Estimates, from a fitted model

Table. ML-estimated Debye characteristic temperature [K].
CoV4Se8: 260
Ag<sub>0.98</sub>Au<sub>0.02</sub>Cu<sub>2</sub>NbSe<sub>4</sub>: 205
NaNiBr3: 163
Ti<sub>2.55</sub>Hf<sub>0.45</sub>Ir: 224
Rb<sub>3</sub>AlSb<sub>2</sub>: 138
BaCo<sub>2</sub>Sb<sub>2</sub>: 247
Sr<sub>2</sub>ZnF<sub>6</sub>: 352
GdRu<sub>4</sub>Sb<sub>12</sub>: 262